Values estimated by a neural network:

When MgPdGd [#189] is calculated with ML-DFT-r2SCAN, the normalized volume derivative of the magnetic moment, (V/M)(dM/dV) is 0.04.